Surrogate-model predictions

[surrogate r2SCAN+rVV10] P-6m2 NbN(10-10) on Pnma PtGe(011): work of separation = 1.18 J/m²
[surrogate r2SCAN+rVV10] interface between CuZn(110) and CaWO4(112) (scheelite type) (remark: this method failed a lab check: a work of adhesion's change between two substrates): work of separation = 0.55 J/m²